Approximate values: calculated results with some random noise added.

The short answer is that the approximate r²SCAN+rVV10 with HSE06 band edges Schottky barrier Φ<sub>p</sub> for I41/amd YSi2(101) on P42/mnm NiF2(100) (remark: this method failed a lab check: a barrier's change between two metals on one substrate) is about 3.47 eV.
Using approximate DFT-r2SCAN, we find that the segregation energy from bulk GaAs for the fluorine interstitial defect at the interface formed by GaAs on the (001) face of germanium (at a coverage of 0.78 × 10¹⁴ atoms cm⁻²) is -0.17 eV.
We consider N on P's site next to N on P's site in zinc-blende GaP (F-43m), for which the approximate DFT-r2SCAN acceptor level (−1/0) above E<sub>v</sub> is 1.8 eV.
For substitutional B on the Si site at the GaP/Si(001) interface (at a coverage of 1.69 × 10¹⁴ atoms cm⁻²), the site energy when replacing a host atom in the third silicon atomic layer, with the main interface site taken as zero expected from approximate DFT-r2SCAN is 0.17 eV.
The approximate DFT-HSE06 functional places the complex binding energy (energy released on pairing) for neutral defects for the boron–cobalt complex (B<sub>Si</sub>–Co<sub>i</sub>) in Si at about 1.8 eV.
The table lists the approximate r²SCAN+rVV10 with HSE06 band edges E<sub>c</sub>(film) - E<sub>c</sub>(substrate) for CaCl<sub>2</sub>(010) on CuGaS<sub>2</sub>(110) as about 1.75 eV.
Turning to In on Ga's site next to Li on Ga's site in beta-Ga2O3 (C2/m) (remark: the host may rearrange around In_Ga–Li_Ga(+2)), the approximate DFT-HSE06 complex binding energy (energy released on pairing) for In<sub>Ga</sub><sup>×</sup> + Li<sub>Ga</sub><sup>•</sup> + h⁺ -> (In<sub>Ga</sub>-Li<sub>Ga</sub>)<sup>••</sup> amounts to about 0.27 eV.
